Surrogate-model predictions

formula	symmetry	system	theory	result
rhombohedral LaAlO3	R-3c	Cd on Al's site next to Cu on La's site	estimated HSE06	binding energy of the complex for Cd_Al (q = +1) + Cu_La (q = +1) -> (Cd_Al–Cu_La) (q = +2) (isolated defects minus complex) 0.81 eV
2H-WS2	P63/mmc	interstitial H next to interstitial Na	ML-estimated HSE06	binding energy of the complex for neutral pair from neutral constituents (isolated defects minus complex) 1.33 eV
hexagonal La2O3	P-3m1	complex formed by a La vacancy and a C dopant on a La site (V_La–C_La)	ML-predicted HSE06	binding energy of the complex for C_La (q = +1) + V_La (q = -3) -> (C_La–V_La) (q = -2) (isolated defects minus complex) 0.92 eV
monoclinic HfO2	-	complex formed by a Ca dopant on a Hf site and an As dopant on an O site (Ca_Hf–As_O)	ML-HSE06	binding energy of the complex for As_O (q = +1) + Ca_Hf (q = -2) -> (As_O–Ca_Hf) (q = -1) (isolated defects minus complex) 1.06 eV
3C-SiC	F-43m	Ag on C's site next to a vacancy of Si	ML-predicted HSE06	binding energy of the complex for neutral pair from neutral constituents (isolated defects minus complex) 5.12 eV
ZB GaAs	-	complex formed by a N dopant on an As site and a Hf dopant on a Ga site (N_As–Hf_Ga)	ML-estimated HSE06	binding energy of the complex for Fermi level in the middle of the gap (isolated defects minus complex) 0.26 eV
Si2N2O	Cmc21	complex formed by a Na dopant on a Si site and a Cl dopant on a N site (Na_Si–Cl_N)	ML-HSE06	binding energy of the complex for Fermi level at the conduction band minimum (isolated defects minus complex) -0.22 eV
wurtzite GaN	-	complex formed by the Be interstitial and a F dopant on a N site (Be_i–F_N)	ML-estimated HSE06	binding energy of the complex for neutral pair from neutral constituents (isolated defects minus complex) 1.22 eV
β-Ga2O3	-	complex formed by a W dopant on a Ga site and a N dopant on an O site (W_Ga–N_O)	ML-predicted HSE06	binding energy of the complex for Fermi level in the middle of the gap (isolated defects minus complex) 1.51 eV
α-SnO	P4/nmm	K on Sn's site next to La on Sn's site	surrogate HSE06	binding energy of the complex for K_Sn (q = -1) + La_Sn (q = -1) -> (K_Sn–La_Sn) (q = -2) (isolated defects minus complex) -0.11 eV
ceria (CeO2)	Fm-3m	complex formed by the K interstitial and an In dopant on a Ce site (K_i–In_Ce)	estimated HSE06	binding energy of the complex for Fermi level in the middle of the gap (isolated defects minus complex) 0.61 eV
cubic Y2O3	Ia-3	complex formed by a Zn dopant on an Y site and a Si dopant on an Y site (Zn_Y–Si_Y)	ML-estimated HSE06	binding energy of the complex for Si_Y (q = -1) + Zn_Y (q = -1) -> (Si_Y–Zn_Y) (q = -2) (isolated defects minus complex) 0.46 eV
monoclinic ZrO2	P21/c	complex formed by the Mn interstitial and a Zr vacancy (Mn_i–V_Zr)	surrogate HSE06	binding energy of the complex for V_Zr (q = 0) + Mn_i (q = +3) -> (V_Zr–Mn_i) (q = +3) (isolated defects minus complex) 2.89 eV
cubic AlAs	-	complex formed by the Co interstitial and a B dopant on an Al site (Co_i–B_Al)	ML-HSE06	binding energy of the complex for B_Al (q = 0) + Co_i (q = +1) -> (B_Al–Co_i) (q = +1) (isolated defects minus complex) 0.14 eV
MgO	Fm-3m	complex formed by an O vacancy and a Fe dopant on a Mg site (V_O–Fe_Mg)	ML-HSE06	binding energy of the complex for neutral pair from neutral constituents (isolated defects minus complex) 0.58 eV
diamond (C)	-	complex formed by a substitutional Si impurity and a substitutional Cl impurity (Si_C–Cl_C)	estimated HSE06	binding energy of the complex for Cl_C (q = -2) + Si_C (q = 0) -> (Cl_C–Si_C) (q = -2) (isolated defects minus complex) 0.94 eV